Calculated results with some random noise added

{"formula": "YOF", "sg": "R-3m", "case": "Ca migration by the vacancy mechanism, rhombohedral, on Y's site, paired with a vacancy of Y, charge -4", "xc": "approximate HSE", "remark": "The guest and the vacancy have formal charges of one sign, so they may repel, and be kept together only by the definition", "migration barrier within the (0 0 1) plane [eV]": 3}
{"formula": "β-Ga2O3", "case": "vacancy-mediated Ti diffusion on the Ga sublattice, q = -2", "xc": "approximate HSE", "migration energy along [0 1 0] [eV]": 2.66}
{"formula": "AlAs", "sg": "F-43m", "case": "C migration by the interstitial mechanism, zinc-blende, charge 0, unpaired electrons: 2", "xc": "approximate r²SCAN", "remark": "The search reached its limit of time before it had tried every likely hop, so a lower path is likelier than usual; If the spin changes on the way, to 0 unpaired electrons, the barrier in r2SCAN could be as low as 0.93 eV; If the spin changes on the way, to 0 unpaired electrons, the barrier in HSE06 could be as low as 0.80 eV", "migration barrier in all three dimensions [eV]": 1.58}
{"formula": "garnet Y3Al5O12", "case": "S interstitial migration, q = -2", "xc": "approximate r²SCAN", "remark": "r2SCAN's barrier changed by +0.52 eV from the smaller supercell to the larger, so it may not be converged in the cell's size; In r2SCAN a form with the displaced host atom further from the guest, or the host further rearranged, lies up to 0.4 eV below the lowest compact form", "migration energy along [1 -1 -1] [eV]": 2.24}